Surrogate-model predictions

ML-predicted DFT-HSE06 run on corundum Al2O3 (R-3c), V_O-mediated As_O diffusion, +3 charge state finished: migration barrier = 2.7 eV
estimated DFT-r2SCAN run on rutile TiO2 (P4_2/mnm), V_Ti-mediated Zn_Ti diffusion, -6 charge state finished: migration barrier = 1.6 eV
ML-predicted DFT-r2SCAN run on β-Si3N4 (P6_3/m), migration of the Fe interstitial, +3 charge state finished: migration barrier = 0.37 eV
estimated DFT-r2SCAN run on diamond-cubic Ge (Fd-3m), migration of the Hf interstitial, +2 charge state finished: migration barrier = 1.55 eV